ML-HSE06+D3 predicts that Ga₂PSe (No. 51) has a predicted band gap of 0.28 eV.
ML-HSE06 gives Re₂TcSe₆ (No. 7) a predicted band gap of 1.33 eV.
ML-DD-r2SCANH with spin-orbit coupling predicts that Sr₃Lu₂In₂O₉ (No. 155) has a predicted band gap of 4.98 eV.
ML-HSE06 gives GdMgRhSiN₄ (No. 82) a predicted band gap of 1.22 eV.
ML-HSE06 predicts that ZrTi₂Bi₂Se₆ (No. 13) has a predicted band gap of 0.00 eV.
ML-HSE06 predicts that Mg₁₀Ga₂Sb₃PN₁₀ (No. 2) has a predicted band gap of 1.04 eV.
ML-DD-r2SCANH with spin-orbit coupling predicts that AlNbO₄ (No. 12) has a predicted band gap of 6.27 eV.
ML-HSE06 gives Be₂SiTe₄ (No. 62) a predicted band gap of 1.36 eV.
ML-HSE06 gives Sr₂Pb₃Ge₃S₁₁ (No. 174) a predicted band gap of 2.84 eV.
ML-HSE06 gives CsY(SeO₃)Cl₂ (No. 14) a predicted band gap of 6.11 eV.
ML-DD-r2SCANH with spin-orbit coupling predicts that MgIr₄O₈ (No. 2) has a predicted band gap of 0.91 eV.
an ML model of an optimally tuned hybrid with spin-orbit coupling predicts that NdZrO₄ (No. 2) (remark: 4f levels left out) has a predicted band gap of 5.79 eV.